Surrogate-model predictions

With ML-estimated r2SCAN+rVV10, we obtain for the tetragonal TiAl₃(101)/tetragonal Ba₄Sb₂O(001) interface (remark: this method failed a lab check: work of separation) an ideal work of separation (W_sep) of 1.21 J m⁻².
Calculations on La(111) on TiO2-ended BaTiO3(001) (cubic perovskite structure) with ML-estimated r2SCAN+rVV10 (remark: this method failed a lab check: a work of adhesion's change between two substrates) yield a separation work of 2.88 J m⁻².